Estimates from a network trained on simulations for known or invented materials (not simulated directly)

According to ML-r2SCAN+U and HSE06, Cs₃KNa₂Al₂F₁₂ (Cmcm) has a ν of the strongest IR band of 593 cm⁻¹.
According to ML-r2SCAN and HSE06, MnCN₂ (manganese carbodiimide) (R3̄m) has a ν of the strongest IR band of 2123 cm⁻¹.
At the ML-r²SCAN level, Zr₄Ag₃As₃O₁₂F₁₀ (C2/c) shows a ν of the strongest IR band of 734 cm⁻¹.
At the ML-r2SCAN+rVV10 and r2SCAN level, BaHg₄S₅ (I4̄m2) shows a ν of the strongest IR band of 183 cm⁻¹.
According to ML-r²SCAN, Y₃AsO₃ (C2/m) has a ν of the strongest IR band of 371 cm⁻¹.
According to ML-r²SCAN, Sr3Mg2Au2P4 (P-3m1) has a ν of the strongest IR band of 255 cm⁻¹.
At the ML-r²SCAN level, Sr₂ScTlS₅ (Cmc2₁) shows a ν of the strongest IR band of 180 cm⁻¹.
At the ML-r2SCAN+U and PBEsol+U level, Sr3CoTaO7 (I4/mmm) shows a ν of the strongest IR band of 262 cm⁻¹.